Rough figures, taken from calculations and perturbed at random

crystal  system  functional  remark  result
cubic gallium monoarsenide  (O_As–H_i) defect complex  approximate HSE06  -  transition level below conduction band (+2/0) 0.75 eV
α-quartz silicon(IV) oxide  (C_O–F_i) defect complex  approximate HSE06  C_O–F_i can rearrange into a lower defect  transition level below conduction band (+1/0) 5.26 eV
zircon (ZrSiO4)  Al_Si center  approximate HSE06  -  transition level below conduction band (+1/0) 6.39 eV